These calculated values have been blurred a little, so none is exact

approximate HSE06 run on monoclinic HfO2, N_O substitution paired with interstitial F (remark: N_O–F_i(+3) can rearrange into a lower defect; the host may rearrange around N_O–F_i(+3); N_O–F_i(+2) can rearrange into a lower defect; the host may rearrange around N_O–F_i(+2); N_O–F_i can rearrange into a lower defect) finished: ε(+3/+2) above the valence band maximum = 2.04 eV
approximate HSE06 run on corundum (Al2O3), nearest-neighbor pair of a Ga atom occupying an Al site and Ca substituting for Al (remark: some electrons of Ca_Al–Ga_Al(-3) may be the host's own; some electrons of Ga_Al(-2) may be the host's own) finished: defect-pair binding energy for Ca_Al(-1) + Ga_Al(-2) → Ca_Al–Ga_Al(-3) = -0.63 eV